Estimates, from a fitted model

Columns: ML-estimated bulk modulus K [GPa]; ML-estimated melting temperature T_m [K]; ML-estimated energy of formation [eV/atom]; ML-estimated characteristic Debye temperature [K]
NbV$_{2}$ [Fd$\bar{3}$m]: 186 2094 -0.09 320
TmIr$_{3}$: 223 2352 -0.61 225
GdPd$_{2.76}$Co$_{0.24}$B$_{0.44}$: 147 1508 -0.76 251
Hf0.98Zr0.02N1.33: 231 2695 -1.79 459
SrSc$_{2}$O$_{4}$ [Fd$\bar{3}$m]: 152 2408 -3.73 583
As4W: 120 1341 -0.12 355
YbGe12: 71 840 -0.11 288
SrTiF6: 46.1 979 -3.83 341
Fe$_{0.2}$Sn$_{0.8}$: 74 820 -0.02 252
As$_{5}$Ge: 36.8 729 -0.01 247
Zr$_{4}$Mn$_{2}$O: 137 1728 -0.95 307
B$_{6}$Sc: 174 2430 -0.41 813
Ti$_{6}$FeH$_{8}$C$_{2}$N$_{3}$: 153 1504 -0.83 695
PbFe$_{2}$Si$_{2}$O$_{8}$: 89 1427 -2.28 424
P$_{2}$IrO$_{7}$: 58 1087 -1.89 380
Ca3Ge2O8 [P21/c]: 85 1855 -2.75 445